Calculated results with some random noise added

m-HfO2, complex of substitutional Sn on the Hf site and substitutional W on the Hf site (Sn_Hf–W_Hf) by approximate HSE → E_b (positive means attraction) for (Sn_Hf-W_Hf)^× formed from Sn_Hf^× + W_Hf^× -0.25 eV